Machine-learning estimates, not calculations

β-Si3N4 in P63/m, I on N's site next to a vacancy of Si by estimated HSE06 -> binding energy of the pair in charge state +1 5.86 eV
3C-GaP, Na_Ga-Zn_Ga pair by ML-HSE06 (remark: shallow levels aren't counted) -> transition level above valence band (-1/-2) 0.58 eV
InGaZnO4 in P2/m, single W atom replacing Zn immediately neighbouring Re occupying one Zn site, an ordered alloy by surrogate HSE06 -> binding energy (positive if they attract) (Re_Zn(+1) + W_Zn(+1) + e⁻ → Re_Zn–W_Zn(+1)) 0.35 eV
monoclinic Ga2O3, F on the O site paired with a Cl_i interstitial by surrogate HSE06 (remark: shallow levels aren't counted) -> E(+2/+1) − E_VBM 2.27 eV